Estimates from a network trained on simulations for possibly hypothetical materials (not first-principles results)

When LaRb<sub>2</sub>FeO<sub>4</sub> (lanthanum rubidium iron oxide) (P-3m1) (300 K) is calculated with ML-DFT-r2SCAN, the lattice thermal conductivity κ<sub>l</sub> in the absence of isotopic disorder is 2.81 W m-1 K-1.

We ran ML-r²SCAN+rVV10 on Sr<sub>6</sub>CaZn<sub>9</sub>O<sub>16</sub> (strontium calcium zinc oxide) (Cm) and found that its directionally averaged lattice thermal conductivity κ<sub>l</sub> at 300 K for a monoisotopic composition (Peierls–Boltzmann equation, r2SCAN) is 2.57 W m-1 K-1.

We ran ML-DFT-r2SCAN on MgBeInSbO<sub>6</sub> (P-1) (300 K) and found that its lattice thermal conductivity κ<sub>l</sub> in the absence of isotopic disorder is 7.0 W m-1 K-1.

We ran ML-DFT-r2SCAN on Cs<sub>3</sub>InAs<sub>2</sub> (cesium indium arsenide) (Ibam) (temperature: 300) and found that its directionally averaged lattice thermal conductivity κ<sub>l</sub> at 300 K for a monoisotopic composition (Peierls–Boltzmann equation, r2SCAN) is 0.46 W m-1 K-1.

When H8Pb2C5N2O6 (P-1) (at 300 K) is calculated with ML-DFT-r2SCAN, the lattice thermal conductivity κ<sub>l</sub> in the absence of isotopic disorder is 0.91 W m-1 K-1.

When K2PdTe2 (Immm) (at 300 K) is calculated with ML-r²SCAN+rVV10, the lattice thermal conductivity κ<sub>l</sub> in the absence of isotopic disorder is 1.92 W m-1 K-1.

We ran ML-DFT-r2SCAN on Zn<sub>2</sub>SeS (R3m) (300 K) and found that its lattice thermal conductivity κ<sub>l</sub> in the absence of isotopic disorder is 18.2 W m-1 K-1.

We ran ML-DFT-r2SCAN on Lu<sub>6</sub>MoO<sub>12</sub> (lutetium molybdenum oxide) (R-3) (temperature: 300) and found that its directionally averaged lattice thermal conductivity κ<sub>l</sub> at 300 K for a monoisotopic composition (Peierls–Boltzmann equation, r2SCAN) is 3.11 W m-1 K-1.